Formula, Space group, Case, Theory, Remark, Result
Rh, Fm-3m, dilute Sb solute, ML-r2SCAN meta-GGA, -, heat of solution from its element -0.5 eV
MoBa3N4, "Pbca, No. 61", -, ML-HSE06 hybrid DFT, -, electronic permittivity 5.1
HgBa35O36, "P3m1, No. 156", absolute temperature 300 K, ML-r2SCAN meta-GGA, -, isotopically pure lattice thermal conductivity 1.3 W/(m K)
Sn0.65625Ge0.34375/InP on Ge(110), -, -, ML-HSE06 + spin-orbit coupling, this method failed a lab check, electron barrier from the first layer into the second 0.3 eV
ZrGa2, I41/amd, (112) surface, ML-r2SCAN meta-GGA, -, work function 4.2 eV
In0.75Ga0.25As0.875Sb0.125/Cd0.125Mg0.875S0.5Se0.5 heterojunction on GaSb(001), -, -, ML-HSE06 + spin-orbit coupling, this method failed a lab check, hole barrier from the first layer into the second 1.8 eV
Pd2LaO3, "Pmmn, No. 59", -, ML-r²SCAN+rVV10, -, shear modulus 29 GPa
Ba0.5Sr0.5Hf0.5Sn0.5O3/KTaO3 on LaLuO3(001), -, -, an ML model of a dielectric-dependent hybrid + spin-orbit coupling, this method failed a lab check, hole barrier from the first layer into the second -0.5 eV
Li2Co2SiAgS6(010), "Pc, No. 7", from the bulk band edges, ML-r2SCAN meta-GGA, -, ionization energy 5.7 eV
ZnRu3Hf2, "P4/mmm, No. 123", -, ML-r2SCAN meta-GGA, -, predicted band gap 0.0 eV
SnZnBaSe4, "P3_1, No. 144", point defect Zr_{Ba}, ML-HSE06 hybrid DFT, further charges may be stable, transition level above valence band (+1/0) 1.7 eV
melt-quenched amorphous Ge-Lu-Si-O (cation ratio Ge:Lu:Si = 38:33:29), -, -, ML-r²SCAN+rVV10, a learned potential made the glass, Young's modulus 77 GPa
WN on a ZnO (0001) substrate, -, -, ML-r2SCAN meta-GGA, -, interface energy -1.5 J/m²
monolayer PtSe2 supported on NbN (100), -, -, ML-r²SCAN+rVV10, -, unrelaxed work of separation 1.5 J/m²
"amorphous titanium-magnesium-boron (58 at.% Ti, 35 at.% Mg and 7 at.% B)", -, -, ML-r2SCAN meta-GGA, a learned potential made the glass; the modulus is about 15% above a fully relaxed glass's, Young's modulus 72 GPa
tetragonal Ba4As2O (101)/monoclinic Sr2B2O5 (001), -, -, ML-r²SCAN+rVV10, this method failed a lab check, work of separation 0.9 J/m²
Al3FeCo2O8(01-15), "R-3m, No. 166", from the bulk band edges, ML-r²SCAN+U, -, ionization energy 6.0 eV
CrP2F12, "P-1, No. 2", -, ML-r²SCAN+rVV10 and HSE06, -, static dielectric constant 3.9
InSrGe, "P6_3/mmc, No. 194", "point defect v_{Ge}^{0}, germanium-rich environment", ML-r2SCAN meta-GGA, -, formation energy 1.3 eV
La6CoBi2, Amm2, (106) surface, ML-r2SCAN meta-GGA, -, work function 2.9 eV
Zn15KS15Cl(111), "P4_2/mnm, No. 136", from the bulk band edges, ML-r2SCAN meta-GGA, -, ionization energy 5.9 eV
Co6FeSi3(10-1), "P2_1/m, No. 11", -, ML-r2SCAN meta-GGA, -, work function 4.7 eV
B2CuNiO6, "P-1, No. 2", -, ML-HSE06 hybrid DFT, -, predicted band gap 1.2 eV
Ba3HN, "P4/mbm, No. 127", "point defect v_{N}^{0}, nitrogen-rich environment", ML-r2SCAN meta-GGA, -, formation energy 1.5 eV
GaLiCs2As2, "Cmce, No. 64", "point defect Mg_{Ga}, at the chemical potential limit most favorable to the defect", ML-r²SCAN+rVV10 with HSE06 band edges, further charges may be stable, formation energy with Fermi level in mid gap -0.1 eV
Cu8Cs(12-34), "P-3m1, No. 164", -, ML-r2SCAN meta-GGA, -, work function 2.9 eV
La3Mg3Ta2NbN10, Pmm2, -, ML-r2SCAN meta-GGA, without LO-TO splitting, highest zone-center phonon frequency 851 cm-1
BaIn2Fe3(110), "Pmc2_1, No. 26", -, ML-r2SCAN meta-GGA, -, work function 2.9 eV
ReBaO4Cl, "P4/mmm, No. 123", -, ML-r2SCAN meta-GGA, -, mean linear thermal expansion at 300 K 21 ppm/K
rhombohedral LaAlO3 (11-20)/cubic GaAs (100) heterojunction, -, -, ML-r²SCAN+rVV10 with HSE06 band edges, -, valence offset (film less substrate) -3.7 eV
K3BP2, "P2_1/c, No. 14", point defect Gd_{K}, ML-HSE06 hybrid DFT, further charges may be stable; 4f levels left out, transition level above valence band (0/-1) 2.4 eV
Pnma Cr3C(011) on Aea2 Si2CN4(100), -, -, ML-r²SCAN+rVV10, this method failed a lab check, work of separation 2.6 J/m²